Surrogate-model predictions for materials that may not exist:

1. SrBi2O4(010) surface (space group P2_12_12_1, #19): ML-r2SCAN meta-GGA surface formation energy 0.37 J/m^2
2. P4/nmm BiOI(001)/P2_13 ZrOS(100) heterojunction: ML-r²SCAN+rVV10 with HSE06 band edges Ev(BiOI) - Ev(ZrOS) -1.34 eV